Machine-learning estimates, not calculations

estimated r²SCAN+rVV10 predicts that P-421c Pd4Se(001) on Im-3m Ta(110) has a work of separation W_sep of 4.78 J m⁻². estimated r²SCAN+rVV10 gives Hf3Si2 (111) (P4/mbm) deposited on Mo (110) (Im-3m) a work of separation W_sep of 4.45 J m⁻². estimated r²SCAN+rVV10 predicts that Bi2O3 (010) (P21/c) deposited on AgInSe2 (101) (I-42d) has a work of separation W_sep of 0.79 J m⁻². estimated r²SCAN+rVV10 gives I41/amd Mo2N(001) on P21/m Pt6Si5(001) a work of separation W_sep of 3.09 J m⁻². estimated r²SCAN+rVV10 predicts that P-4m2 AlGaAs2(100) [zincblende (110)] on P42/mnm RuIn3(101) has a work of separation W_sep of 1.53 J m⁻². estimated r²SCAN+rVV10 predicts that PtGeSe (010) (Pca21) deposited on CaCl2 (010) (Pnnm) has a work of separation W_sep of 0.28 J m⁻². estimated r²SCAN+rVV10 gives NdRhO3 (100) (Pnma) deposited on LaTaO4 (100) (P21/c) a work of separation W_sep of 1.62 J m⁻². estimated r²SCAN+rVV10 predicts that YSi (001) (Cmcm) deposited on AlInP2 (112) (P-4m2) [zincblende (110)] (remark: this method failed a lab check: work of separation) has a work of separation W_sep of 1.25 J m⁻². estimated r²SCAN+rVV10 gives the Ta-terminated CuAl2-type Ta2B (001)/Rh (111) interface (remark: this method has passed no lab check, and failed one on pairs that react) a work of separation W_sep of 6.09 J m⁻². estimated r²SCAN+rVV10 gives Cu (100) (Fm-3m) deposited on BaCu2O2 (001) (I41/amd) (remark: this method failed a lab check: work of separation) a work of separation W_sep of 1.45 J m⁻². estimated r²SCAN+rVV10 predicts that YP (100) (Fm-3m) deposited on Ca2Ge (001) (Pnma) (remark: this method failed a lab check: work of separation) has a work of separation W_sep of 0.95 J m⁻². estimated r²SCAN+rVV10 gives NiMnSb (110) (F-43m) deposited on LaYO3 (110) (Pnma) (remark: this method failed a lab check: work of separation) a work of separation W_sep of 1.17 J m⁻².